Machine-learning estimates for possibly hypothetical materials

ML-r²SCAN+rVV10 with HSE06 band edges gives Ca4P2O (001) covered by PdTe (10-10) (remark: this method failed a lab check) a p-type SBH of 0.78 eV.

ML-r2SCAN gives cubic CrMn2Pd (Fm-3m) a phonon free energy F_ph(100 K) of 26.6 meV per atom.